Surrogate-model predictions

Calculations on C on O's site next to Fe on Hf's site in HfO2 (Pca21) with ML-estimated HSE yield a binding energy of the complex (positive means attraction) for C_O⁶⁺ + Fe_Hf⁰ → (C_O-Fe_Hf)⁶⁺ of 1.05 eV.